tetragonal HfH<sub>6</sub>C<sub>10</sub>NO<sub>4</sub> (I4/mmm) by ML-DFT (r2SCAN) (remark: without LO-TO splitting) → highest optical phonon frequency at Γ 3332 cm-1